ML estimates for materials that may not exist

At the ML-r2SCAN meta-GGA level, NbMnSc2 (space group P4/mmm) shows a Pugh ratio (K/G) of 2.2.